Surrogate-model predictions

Formula	Symmetry	Case	Theory	Remark	Transition level above valence band (+3/+2) [eV]
wurtzite GaN	P63mc	Sb on Ga's site next to Sb on Ga's site	ML-estimated HSE06 hybrid DFT	shallow levels aren't counted	2.8